ML-r2SCAN+rVV10 with HSE06 band edges gives the α-W(110)/monoclinic As₂S₃(010) interface (remark: this method failed a lab check) an n-type barrier height of 1.64 eV.

ML-r2SCAN+rVV10 with HSE06 band edges gives the orthorhombic V₂B₃(111)/cubic CaF₂(110) interface (remark: this method failed a lab check) an n-type barrier height of 3.49 eV.

ML-r2SCAN+rVV10 with HSE06 band edges gives the tetragonal Ta₃B₂(100)/cubic SrTiO₃(110) interface (remark: this method failed a lab check) an n-type barrier height of 0.14 eV.

ML-r2SCAN+rVV10 with HSE06 band edges gives the hexagonal WC(101̄0)/tetragonal AlInP₂(001) [zincblende (100)] interface (remark: this method failed a lab check) an n-type barrier height of 1.20 eV.

ML-r2SCAN+rVV10 with HSE06 band edges predicts that the NaTl-type LiGa(111)/cubic Si(111) interface (remark: this method failed a lab check) has an n-type barrier height of 0.55 eV.

ML-r2SCAN+rVV10 with HSE06 band edges predicts that the rhombohedral Bi(011̄5)/orthorhombic Ca₃SiO(100) interface (remark: this method failed a lab check) has an n-type barrier height of 0.75 eV.

ML-r2SCAN+rVV10 with HSE06 band edges predicts that the cubic YMg(110)/orthorhombic K₂Se₃(110) interface, fit 3 (remark: this method failed a lab check) has an n-type barrier height of 0.65 eV.

ML-r2SCAN+rVV10 with HSE06 band edges gives the hexagonal AuSn(0001)/stannite Cu₂CdGeTe₄(110) interface (remark: this method failed a lab check) an n-type barrier height of 0.26 eV.